Surrogate-model predictions

Calculations on rhombohedral Ni3C (10-14) deposited on pyrite-type PdSb2 (100) with surrogate r2SCAN+rVV10 yield a W_sep of 2.8 J/m2.
With surrogate r2SCAN+rVV10, we obtain for orthorhombic AlInN2 (010) [wurtzite (10-10)] deposited on hexagonal BaNiO3 (10-10) a W_sep of 1.48 J/m2.
Calculations on P63/mmc Tc(0001) on Fm-3m Mg2Sn(110) with surrogate r2SCAN+rVV10 (remark: this method failed a lab check: work of separation) yield a W_sep of 2.45 J/m2.
Calculations on cubic ThN (100) deposited on tetragonal BaHI (001) with surrogate r2SCAN+rVV10 (remark: this method failed a lab check: work of separation) yield a W_sep of 0.41 J/m2.
Calculations on tetragonal Hf3Si2 (111) deposited on tetragonal YSi2 (001) with surrogate r2SCAN+rVV10 yield a W_sep of 3.09 J/m2.
Calculations on cubic Ni3Ge (100) deposited on cubic BaF2 (110) with surrogate r2SCAN+rVV10 (remark: this method failed a lab check: work of separation) yield a W_sep of 0.6 J/m2.
With surrogate r2SCAN+rVV10, we obtain for tetragonal Ni2B (101) deposited on cubic NbN (100) a W_sep of 3.21 J/m2.
With surrogate r2SCAN+rVV10, we obtain for cubic Ba3SnO (110) deposited on orthorhombic Pd3B (001) a W_sep of 1.78 J/m2.
With surrogate r2SCAN+rVV10, we obtain for R-3m HgIn(11-20) on P21/m Nb2Se3(10-1) a W_sep of 0.65 J/m2.
With surrogate r2SCAN+rVV10, we obtain for Fd-3m YRh2(111) on Pbcn Mo2C(010) a W_sep of 3.89 J/m2.
Calculations on P6/mmm NdGa2(0001) on P63/mmc Re(0001) with surrogate r2SCAN+rVV10 yield a W_sep of 3.61 J/m2.
With surrogate r2SCAN+rVV10, we obtain for fcc Pt (111) deposited on cubic BaMoO3 (111) a W_sep of 4.04 J/m2.
With surrogate r2SCAN+rVV10, we obtain for hexagonal Ti2InN (0001) deposited on rhombohedral MgAl2Se4 (0001) (remark: this method failed a lab check: work of separation) a W_sep of 1.28 J/m2.
Calculations on tetragonal Sn (110) deposited on hexagonal Co (10-10) with surrogate r2SCAN+rVV10 yield a W_sep of 2.83 J/m2.
With surrogate r2SCAN+rVV10, we obtain for orthorhombic NaAlF4 (010) deposited on cubic SnF3 (100) a W_sep of 0.3 J/m2.
Calculations on hexagonal AcCl3 (10-10) deposited on tetragonal SnO2 (110) with surrogate r2SCAN+rVV10 yield a W_sep of 0.87 J/m2.
With surrogate r2SCAN+rVV10, we obtain for tetragonal CuInS2 (101) deposited on hexagonal AgCoO2 (10-10) a W_sep of 0.85 J/m2.
With surrogate r2SCAN+rVV10, we obtain for cubic FeNi3 (110) deposited on chalcopyrite AgAlTe2 (110) (remark: this method failed a lab check: work of separation) a W_sep of 2.15 J/m2.
Calculations on Fm-3m Au(100) on I4/mmm Pt2Si(101) with surrogate r2SCAN+rVV10 yield a W_sep of 2.4 J/m2.
Calculations on tetragonal YB4 (110) deposited on fcc Rh (111) with surrogate r2SCAN+rVV10 yield a W_sep of 4.25 J/m2.
With surrogate r2SCAN+rVV10, we obtain for tetragonal Ag2BaGeS4 (110) deposited on monoclinic TaON (100) a W_sep of 0.69 J/m2.
Calculations on R32 Ni3S2(01-12) on Pm-3n Mo3Si(110) with surrogate r2SCAN+rVV10 yield a W_sep of 4.56 J/m2.
With surrogate r2SCAN+rVV10, we obtain for P4/mmm MnIr(101) on R3m InSe(0001) (remark: this method failed a lab check: work of separation) a W_sep of 1.02 J/m2.
With surrogate r2SCAN+rVV10, we obtain for tetragonal NbP (103) deposited on orthorhombic CaTi2O4 (001) a W_sep of 1.63 J/m2.
Calculations on hexagonal SrAg5 (0001) deposited on orthorhombic GeS (100) with surrogate r2SCAN+rVV10 (remark: this method failed a lab check: work of separation) yield a W_sep of 0.88 J/m2.
With surrogate r2SCAN+rVV10, we obtain for cubic ScSe (100) deposited on marcasite-type CuSe2 (001) a W_sep of 2.21 J/m2.
With surrogate r2SCAN+rVV10, we obtain for CsCl-type HoHg (111) deposited on trigonal MgBr2 (0001) (remark: this method failed a lab check: work of separation) a W_sep of 0.62 J/m2.
Calculations on tetragonal TaMoN (001) deposited on cubic AlP (110) with surrogate r2SCAN+rVV10 (remark: this method failed a lab check: work of separation) yield a W_sep of 0.98 J/m2.
With surrogate r2SCAN+rVV10, we obtain for cubic LuS (100) deposited on orthorhombic Cu3Ge (001) a W_sep of 1.82 J/m2.
Calculations on fcc Co (111) deposited on cubic VH2 (110) with surrogate r2SCAN+rVV10 yield a W_sep of 3.63 J/m2.
With surrogate r2SCAN+rVV10, we obtain for P42/mnm IrO2(100) on F-43m DyNiSb(110) (remark: this method failed a lab check: work of separation) a W_sep of 3.38 J/m2.
Calculations on Pm-3n W(111) on Fm-3m Th(100) with surrogate r2SCAN+rVV10 yield a W_sep of 4.17 J/m2.